Estimates, from a fitted model

Columns: ML-estimated mean atomic volume [Å³]; ML-estimated modulus of elasticity [gigapascals]
CsLaO<sub>2</sub>: 21.2, 92
KO<sub>8</sub>Se<sub>2</sub>Tb: 14.80, 59
SbSiSF11: 15.42, 17.6
ZnTe2NH7O9: 10.80, 37.9
C<sub>2</sub>H<sub>8</sub>SbO<sub>4</sub>N<sub>4</sub>F: 9.75, 24.8
NdAg2Cl2: 23.3, 44.6
Br<sub>2</sub>H<sub>9</sub>HgO<sub>4</sub>S: 12.73, 21.8
Al<sub>3</sub>Mo<sub>2</sub>H<sub>18</sub>C<sub>4</sub>Se<sub>6</sub>O<sub>22</sub>: 11.99, 30.0